Compound & Symmetry & Case & Method & Remark & Result \\
\hline
Au$_{14}$In$_{14}$Ni$_{5}$Sr$_{8}$ & Pc, no. 7 & - & ML-r2SCAN & - & bulk resistivity at room temperature 44.0 μΩ cm \\
C$_{14}$Mo$_{9}$Ta$_{4}$ & P6$_{3}$/m, no. 176 & - & ML-r2SCAN & - & formation energy per atom -0.25 eV per atom \\
Cs$_{2}$NaScBr$_{6}$ & Fm$\bar{3}$m & - & ML-r2SCAN+rVV10 & - & predicted E$_{g}$ 3.61 eV \\
Bi$_{4}$H$_{11}$C$_{3}$N$_{11}$O$_{9}$ & P4/n, no. 85 & O$_{i}$ defect & ML-r2SCAN with HSE06 band edges & further charges may be stable & (0/+) defect level above the top of the valence band 0.86 eV \\
amorphous Si52K27Na10B11 oxide & - & - & ML-r2SCAN with HSE06's shift & a learned potential made the glass; this method failed a lab check & predicted Tauc gap 5.96 eV \\
Ac$_{3}$LuO$_{4}$Se$_{2}$ & Cmm2, no. 35 & - & ML-r2SCAN & - & static dielectric constant κ 17.0 \\
C$_{24}$H$_{24}$Cl$_{2}$NiN$_{8}$O$_{10}$ & P-1, no. 2 & - & ML-r2SCAN+rVV10 & - & formation energy per atom -0.25 eV per atom \\
AuNi$_{2}$Pt$_{15}$SiY$_{2}$ & R-3m, no. 166 & - & ML-r2SCAN & - & bulk resistivity at room temperature 45.0 μΩ cm \\
Hf6RuSn2 & P-62m & - & ML-r2SCAN & - & ħω_p 3.69 eV \\
AlMoO$_{9}$V$_{2}$ & P4/ncc, no. 130 & - & ML-r2SCAN+U & - & m$_{h}$ 18.8 m_0 \\
Mg3Sb4O6F6 & I-43m & Sb and Mg on each other's sites, charge: 0 & ML-r2SCAN & - & formation energy of a close antisite pair 2.52 eV \\
CCeFN$_{2}$ & Cmcm, no. 63 & 300 K & ML-r2SCAN & - & phonon thermal conductivity of the isotopically pure crystal 3.6 W/mK \\